# A fitted model's guesses for materials that may not exist (not first-principles results)

ML-r2SCAN+rVV10 predicts that the (11-20) surface of BaTiSi3O9 in P-6c2 has an ionization potential of 7.04 eV.

ML-r2SCAN+rVV10 gives a Tl2ThS3(0 1 0) slab in Fddd an ionization potential of 5.14 eV.

ML-r²SCAN gives a Ca6HfTe8(0 0 1) slab in Fmmm an ionization potential of 5.03 eV.

ML-r2SCAN+U+rVV10 gives the (013) surface of Lu4MgZnO8 in Pmc21 an ionization potential of 5.46 eV.

ML-r²SCAN predicts that a Hf2SnO6(3 1 1) slab in Pbcn has an ionization potential of 6.82 eV.

ML-r2SCAN+rVV10 gives a HfP2Se7(1 0 0) slab in C2/c an ionization potential of 5.85 eV.

ML-r2SCAN+rVV10 gives the (111) surface of CsBiTe2 in Fd-3m an ionization potential of 3.64 eV.

ML-r²SCAN gives a Co4TeO5(0 1 0) slab in P-1 an ionization potential of 4.58 eV.

ML-r²SCAN predicts that a Ca2PtO4(3 1 1) slab in Cmce has an ionization potential of 4.54 eV.

ML-r2SCAN+rVV10 predicts that a Sr4ScTaO8(2 2 1) slab in Cmmm has an ionization potential of 4.43 eV.

ML-r2SCAN+rVV10 predicts that a MgSiO3(1 1 1) slab in C2/c has an ionization potential of 6.96 eV.

ML-r2SCAN+U gives a KCrF6(02-21) slab in R-3 an ionization potential of 8.50 eV.

ML-r²SCAN predicts that a PbSr2Br6(1 1 1) slab in P42/n has an ionization potential of 6.88 eV.

ML-r²SCAN gives the (101) surface of ZnInAl2SiN5 in P21 an ionization potential of 5.32 eV.

ML-r²SCAN gives a GdAgTi2O6(2 1 0) slab in Pmc21 an ionization potential of 6.18 eV.

ML-r²SCAN predicts that a NaSrAlGaN3(0 1 0) slab in P-1 has an ionization potential of 2.74 eV.

ML-r2SCAN+U predicts that the (2 2 1) surface of LiY2O2(BO3) in P-42m has an ionization potential of 5.64 eV.

ML-r2SCAN+rVV10 gives an AgTlHfSe4(1 0 0) slab in I-4 an ionization potential of 5.98 eV.

ML-r²SCAN predicts that the (110) surface of PbMo2O8 in C2/c has an ionization potential of 9.00 eV.

ML-r2SCAN+rVV10 gives the (0001) surface of Bi2TeSe2 in R-3m an ionization potential of 5.99 eV.

ML-r2SCAN+rVV10 gives the (111) surface of C2H6N4S2 in C2/c an ionization potential of 5.78 eV.

ML-r2SCAN+rVV10 predicts that a NaLiSrS2(0001) slab in P3m1 has an ionization potential of 3.87 eV.

ML-r2SCAN+rVV10 predicts that a Li4Bi2O5(0 2 1) slab in Cmcm has an ionization potential of 4.81 eV.

ML-r²SCAN gives a CaSnN2(01-15) slab in R-3m an ionization potential of 3.94 eV.